Surrogate-model predictions

crystal, system, theory, remark, "0/-2 level, VBM-referenced [eV]"
hexagonal La2O3, C substituting for La as a nearest neighbour of the Cl_i defect, ML-estimated HSE06, shallow levels aren't counted, 4.1